Surrogate-model predictions

- ceria (CeO2) [Fm-3m], C on Ce's site next to interstitial Cl: ML-predicted HSE E$_{bind}$ for $\mathrm{C_{Ce}}^{0}$ + $\mathrm{Cl_{i}}^{+}$ ⇌ ($\mathrm{C_{Ce}}$–$\mathrm{Cl_{i}}$)$^{+}$ (positive = bound) 1.68 eV